- rhombohedral Sr2BiTaO6 (space group R-3, no. 148), O vacancy defect (Vac_O), at the defect's most favorable μ limit: ML-r²SCAN with HSE06 band edges (remark: further charges may be stable) formation energy (EF = Eg/2) 2.06 eV